Estimated by a model fitted to DFT

Calculations on I4/mmm TiAl3(101) on P2/c GdTaO4(010) with ML-r2SCAN+rVV10 (remark: this method failed a lab check: work of separation) yield a work of separation (WoS) of 1.57 J m⁻².